Machine-learning estimates, not calculations

| crystal | method | remark | ideal work of separation [J/m²] |
|---|---|---|---|
| B2 HoRh(100)/rhombohedral YOF(0001) | surrogate r²SCAN+rVV10 | this method failed a lab check: work of separation | 0.9 |
| D022 NbGa3(112)/orthorhombic Sr2Sn(100) | surrogate r²SCAN+rVV10 | this method failed a lab check: work of separation | 1.33 |
| Fm-3m Fe3Al(110) on I4/mmm Bi2O2Se(103) | surrogate r²SCAN+rVV10 | this method failed a lab check: work of separation | 2.03 |
| cubic Li2Se(110)/rhombohedral RbHoS2(10-14) | surrogate r²SCAN+rVV10 | - | 0.58 |
| P6/mmm TiB2(10-12) on P42/mnm GeO2(100) | surrogate r²SCAN+rVV10 | this method failed a lab check: work of separation | 2.34 |
| B2 TiTc(100)/cubic TaC(100) | surrogate r²SCAN+rVV10 | - | 5.84 |
| cubic ZrRu(110)/hexagonal Nb2AlC(10-10) | surrogate r²SCAN+rVV10 | - | 3.34 |
| C15 MgCu2(111)/rhombohedral TlSbTe2(0001) | surrogate r²SCAN+rVV10 | this method failed a lab check: work of separation | 0.95 |
| perovskite Ti3AlN(110)/tetragonal AgLaOS(102) | surrogate r²SCAN+rVV10 | this method failed a lab check: work of separation | 2.98 |
| TiN(001)/KTaO3(110) (cubic perovskite type) stack | surrogate r²SCAN+rVV10 | this method failed a lab check: a work of adhesion's change between two substrates | 1.1 |
| Pm-3m TbZn(111) on P63mc CdSe(0001)B | surrogate r²SCAN+rVV10 | this method failed a lab check: work of separation | 2.46 |
| P6222 NbGe2(10-11) on Cmc21 Si2N2O(110) | surrogate r²SCAN+rVV10 | this method failed a lab check: work of separation | 1.62 |